Learned estimates of DFT results for real and hypothetical materials (not first-principles results):

ML-r2SCAN meta-GGA run on Gd11Ac5O24 in C2 finished: Debye temperature = 334 K